The following values are all machine-learning estimates of the named functional's results, rather than calculations or measurements. Some random noise has been added.

With the ML-HSE06 functional, the interstitial trapping energy for interstitial C added to a dopant-vacancy complex of composition B2V in Si (Fd-3m) (remark: all defects neutral) works out to 4.41 eV.
[ML-HSE06] The pair binding energy (energy of the isolated neutral defects minus that of the neutral pair) for the 1NN complex of one vanadium atom in place of a host Te atom with the Ti_Te substitutional defect in monolayer MoTe2 is about 0.67 eV.
ML-r2SCAN puts the interface segregation energy (lowest-energy interface site minus semiconductor bulk site) for the Ti interstitial at the junction of Y and Si(111) (remark: an idealized interface) at -1.07 eV.
The interfacial dopant segregation energy that ML-r2SCAN assigns to an interstitial Ni atom placed at the RhSi-on-Si(110) interface (remark: an idealized interface) is -1.3 eV.
Applied to a complex of the P_Mo substitutional defect and one Ge atom in place of a host Mo atom at nearest-neighbour separation in monolayer MoSe2 (remark: all defects neutral), ML-HSE06 gives the binding energy as about 0.7 eV.
Here the relaxed adhesion energy (work per area to split the interface, minimized over which surface keeps the impurity) for the In(101)/rock salt-type VN(001) stack with C impurities at 1.3e15 cm⁻² between the layers (remark: not checked against measurements) is given by ML-r2SCAN as 0.2 J/m2.
